## face-centered cubic Pd(111)/cubic CoSi2(111) interface
ML-r2SCAN+rVV10 results
remark: this method failed a lab check
work of interfacial separation: 4.14 J/m²